Surrogate-model predictions

Q: What does ML-predicted r2SCAN+rVV10 give for Fe (110) in contact with Ti2N (110) (anti-rutile type) (remark: this method has passed no lab check, and failed one on pairs that react)?
A: The work of separation is 3.9 J/m².

Task: estimate the ML-predicted r2SCAN+rVV10 result for cubic GaN (100)/CdTe (100).
Answer: work of separation 1.5 J/m²

Task: estimate the ML-predicted r2SCAN+rVV10 result for YNi2 (100)/HfTe2 (0001).
Answer: work of separation 1.5 J/m²

Task: estimate the ML-predicted r2SCAN+rVV10 result for TlAgTe (100)/GeAsSe (001).
Answer: work of separation 0.3 J/m²

Q: What does ML-predicted r2SCAN+rVV10 give for Yb (100)/MnAl (001)?
A: The work of separation is 2.3 J/m².

Task: estimate the ML-predicted r2SCAN+rVV10 result for P21/m HfS3(001) on P6322 BaAl2O4(0001).
Answer: work of separation 0.4 J/m²

Task: estimate the ML-predicted r2SCAN+rVV10 result for Ca3Ti2O7 (100)/BiO2 (100).
Answer: work of separation 0.8 J/m²

Q: What does ML-predicted r2SCAN+rVV10 give for MgAg (110)/KMgH3 (110) (remark: this method failed a lab check: work of separation)?
A: The work of separation is 0.8 J/m².

Task: estimate the ML-predicted r2SCAN+rVV10 result for TiGe2 (010)/fcc Co (100).
Answer: work of separation 3.6 J/m²

Task: estimate the ML-predicted r2SCAN+rVV10 result for Lu (10-10)/BaAg5 (10-10).
Answer: work of separation 2.4 J/m²

Q: What does ML-predicted r2SCAN+rVV10 give for P3121 IrGe4(0001) on Pm-3m TaIr3(111)?
A: The work of separation is 3.5 J/m².

Q: What does ML-predicted r2SCAN+rVV10 give for Pt2Si (101)/ZrSe2 (0001) (remark: this method failed a lab check: work of separation)?
A: The work of separation is 0.7 J/m².

Task: estimate the ML-predicted r2SCAN+rVV10 result for Zr (0001) in contact with TiSi2 (010) (C54 structure) (remark: this method has passed no lab check, and failed one on pairs that react).
Answer: work of separation 3.7 J/m²

Q: What does ML-predicted r2SCAN+rVV10 give for Pt2Si3 (10-10)/CaMg2Sb2 (0001) (remark: this method failed a lab check: work of separation)?
A: The work of separation is 1 J/m².

Task: estimate the ML-predicted r2SCAN+rVV10 result for Ga (100)/CaTe (100) (remark: this method failed a lab check: work of separation).
Answer: work of separation 0.5 J/m²

Task: estimate the ML-predicted r2SCAN+rVV10 result for NbGe2 (10-10)/Ni3Ge (110).
Answer: work of separation 4.4 J/m²